CaRh4Si6 [I-42m] | ML-DFT (r2SCAN) | bandwidth of hyperbolic dispersion: 0.001 eV
TlSb(PO4)2 [#147] | ML-DFT (r2SCAN) | conduction-band polaron binding energy: 196 meV
LaAuO2 [P63/mmc] | ML-DFT (r2SCAN) | isochoric specific heat capacity (298 K): 0.233 J g⁻¹ K⁻¹
KLi2Ag6Sb3S12 [#31], temperature: 300 K | ML-r2SCAN+rVV10 | volumetric heat capacity at constant volume: 1.61 MJ/(m³ K)